Values estimated by a neural network for materials that may not exist (not first-principles results)

We ran ML-r²SCAN on Fe5AsTe3 (space group P4mm) and found that its lowest free-carrier plasma energy is 0.48 eV.
We ran ML-r²SCAN+rVV10 on CaFe2O4-type SrY2O4(001) on top of cubic TiC(100) and found that its shortest nearest-neighbour distance across the interface is 1.94 Å.